Estimated by a model fitted to DFT

With ML-predicted HSE06, we obtain for the Ca_Hf-Mn_i complex in polar orthorhombic HfO2 a binding energy (attraction positive) for Ca_Hf(-2) + Mn_i(-3) → Ca_Hf–Mn_i(-5) of -0.51 eV.
With ML-estimated HSE06, we obtain for a single La atom replacing Ga as a nearest neighbour of P at a site normally held by N in wurtzite GaN (remark: shallow levels aren't counted) a transition level above valence band (+4/+2) of 0.21 eV.
Calculations on a boron atom occupying a silicon site paired with a Se_C substitution in 4H-SiC with ML-HSE06 yield an association energy for B_Si(-1) + Se_C(+1) → B_Si–Se_C(0) of 1.72 eV.
Calculations on P on Al's site next to Y on Al's site in corundum (Al2O3) with estimated HSE06 (remark: shallow levels aren't counted) yield a ε(-2/-4) measured down from the conduction band edge of 0.87 eV.